Machine-learning estimates for real and hypothetical materials.

When Lu(TeO<sub>3</sub>)F (P2<sub>1</sub>/m) is calculated with ML-DFT (r2SCAN), the static dielectric constant is 9.0. We ran ML-DFT (r2SCAN) on LaPS<sub>4</sub> (I4<sub>1</sub>/acd) and found that its static dielectric constant is 10.0. When Ca<sub>2</sub>PdH<sub>4</sub> (Pnma) is calculated with ML-DFT (r2SCAN), the static dielectric constant is 15.6. We ran ML-DFT (r2SCAN) on Cs3Ca2USe6 (C2/m, monoclinic) and found that its static dielectric constant is 11.0. When SrAlF<sub>5</sub> (P2<sub>1</sub>2<sub>1</sub>2<sub>1</sub>) is calculated with ML-DFT (r2SCAN), the static dielectric constant is 7.4. We ran ML-r2SCAN+U and HSE06 on CoBi(AsO4)2 (P21/m) and found that its static dielectric constant is 16.3. We ran ML-DFT (r2SCAN) on Tl<sub>4</sub>In<sub>6</sub>Pb<sub>5</sub>O<sub>20</sub> (P3m1) and found that its static dielectric constant is 29.8. We ran ML-r2SCAN and HSE06 on Ho6AlGaNi2S14 (C2/c) and found that its static dielectric constant is 15.1.